Values estimated by a neural network for materials that may not exist.

ML-DFT (r2SCAN) gives Ag7 F12 Si1 (R-3) a plasma frequency of 0.66 eV.
ML-r2SCAN and r2SCAN+rVV10 predicts that Ge1 O1 Sr3 (Imma) has an electronic permittivity of 12.4.
ML-r2SCAN+rVV10 with HSE06 band edges gives Ce(001)/MgO(001) (rock salt structure) an electron barrier of 2.04 eV.
ML-r2SCAN+rVV10 predicts that amorphous Hf85Ta11Zr4 oxide (remark: a learned potential made the glass) has a Young's modulus of 146 GPa.
ML-r2SCAN+rVV10 gives the (011) facet of yttrium copper sulfide (Y4CuS8) (Pc) a surface energy of 0.75 J/m2.
ML-r2SCAN+rVV10 predicts that a Pd(110) contact to 1L-InSe has a unrelaxed work of separation of 1.36 J/m².
ML-DFT (r2SCAN) gives the Sc–Ca antisite pair in calcium magnesium scandium fluoride (Ca7MgSc4F28) (P31m) (charge: 0) an energy to exchange two nearby atoms of 0.29 eV.
ML-DFT (r2SCAN) gives the Pd-Au-In compound Pd4Au4In (I4/mmm) a shear modulus of 40.0 GPa.
ML-PBE0 gives SrAcRhTiO6 (P42/mmc) (remark: without LO-TO splitting) a highest zone-center phonon of 810 cm-1.
ML-r2SCAN+D3 predicts that a-Ge9S62Si29 (remark: a learned potential made the glass) has an estimated gap without tail states of 2.67 eV.
ML-DFT (r2SCAN) predicts that yttrium palladium phosphide (Y2PdP2) (P63/mmc) has a resistivity at 300 K of 51 μΩ cm.
ML-r2SCAN+rVV10 gives Al2 Ge1 Se6 Zn1 (P-31m) a formation energy of -0.63 eV/atom.
ML-DFT (r2SCAN) gives a neutral missing Ni atom (VNi) in lanthanum cobalt nickel germanide (La3CoNi2Ge6) (P4/mmm) (nickel-rich environment) a formation energy of 1.23 eV.
ML-DFT (r2SCAN) predicts that the ZrC/ZnS(110) contact has an interface energy of 0.02 J/m².
ML-hybrid DFT (HSE06) predicts that C8H12O4 (Cmmm) has an electronic permittivity of 2.52.
ML-DFT (r2SCAN) gives Al2 As1 P1 (Pmc21) an electronic permittivity of 7.83.
ML-r2SCAN+rVV10 predicts that the (001) facet of lead bismuth sulfide (Pb3Bi2S6) (C2/m) has a surface energy of 0.30 J/m2.
ML-DFT (r2SCAN) predicts that the dilute limit of Ge doping in Ir (Fm-3m) has a heat of solution from its element of 0.46 eV.
ML-r2SCAN+rVV10 gives a ZnAs(001)/MgAl2O4(111) junction (remark: this method failed a lab check) a work of separation of 1.89 J/m².
ML-r2SCAN+rVV10 with HSE06 band edges gives RuAl(110)/ZnO(11−20) (wurtzite structure) an electron barrier of -0.04 eV.
ML-r2SCAN+rVV10 predicts that Ba4GeH3I9Br4 (C2/m) (remark: without LO-TO splitting) has a highest zone-center phonon of 2094 cm-1.
ML-DFT (r2SCAN) gives the Sr-Mn-Pd-Al compound Sr4Mn3Pd3Al2 (C2/m) an estimated band gap of 0.00 eV.
ML-DFT (r2SCAN) predicts that chromium iron zirconium nitride (Cr2FeZrN) (P4/mmm) has an estimated band gap of 0.00 eV.
ML-r2SCAN+rVV10 gives a-SnO2-MgO-Ga2O3-In2O3 (30.7 mol% MgO, 9.1 mol% Ga2O3 and 4.5 mol% In2O3, balance SnO2) (remark: a learned potential made the glass) a Young's modulus of 127 GPa.